Properties predicted by machine learning for possibly hypothetical materials (not calculations).

glassy Hf0.78B0.22O1.89 by ML-r2SCAN with HSE06's shift (remark: a learned potential made the glass; this method failed a lab check) → predicted Tauc gap 5.59 eV
NbGe2 (space group P6222), Ge and Nb on each other's sites, charge: 0 by ML-r²SCAN → energy to exchange two nearby atoms 4.03 eV
RhBi2/F-terminated diamond(110) by ML-r2SCAN with HSE06 band edges (remark: this method failed a lab check) → electron barrier 0.75 eV
P4O6S4 (space group I-4c2) by ML-r2SCAN+rVV10 → mean lattice thermal conductivity with one isotope of each element at 300 K by the Boltzmann equation in r2SCAN 2.16 W/(m K)
B3 AlSb(110) deposited on loellingite FeAs2(101) by ML-r2SCAN+rVV10 (remark: this method failed a lab check) → work of separation 1.44 J/m²
SnInGaSe4 (space group I-4), at 300 K by ML-r2SCAN+rVV10 → isotopically pure lattice thermal conductivity 1.42 W/(m K)
Ga10V5Cs3F48 (space group P3, No. 143) by ML-r2SCAN+rVV10 → formation energy -3.06 eV/atom
Pt15Co4La13N6 (space group Pm-3m, No. 221) by ML-PBEsol → predicted band gap 0.00 eV
Sn2Pd4ZnTi (space group Pmm2, No. 25) by ML-r²SCAN → plasma frequency 3.68 eV
cubic YSe(100) deposited on cubic MgSe(100) by ML-r2SCAN+rVV10 (remark: this method failed a lab check) → work of separation 0.63 J/m²
cubic BaTe(100) deposited on HfO2(010) (Pbca) by ML-r2SCAN+rVV10 (remark: this method failed a lab check) → work of separation 0.89 J/m²
LiKO (space group Pnma, No. 62) by ML-HSE06 → electronic permittivity 2.73
tetragonal LaOBr(001) grown on tetragonal BaTiO3(100), lattice match 2 by ML-r2SCAN+rVV10 with HSE06 band edges → valence offset (film less substrate) -1.22 eV
Cd0.4375Mg0.5625S0.4375Te0.5625/InAs0.8125Sb0.1875 on MgSe(001) by ML-HSE06+SOC (remark: this method failed a lab check) → electron barrier from the first layer into the second -0.96 eV
amorphous Fe35Pt34Si31 oxide by ML-r2SCAN with HSE06's shift (remark: a learned potential made the glass; this method failed a lab check) → predicted Tauc gap 3.95 eV
Sc6HfSe3S2 (space group C2/m, No. 12) by ML-HSE06 → predicted band gap 0.00 eV